Machine-learning estimates, not calculations

Calculations on the Sn_Hf-N_i pair in monoclinic HfO2 with ML-HSE06 (remark: shallow levels aren't counted) yield a +1/-1 transition level relative to the CBM (downward) of 3.13 eV.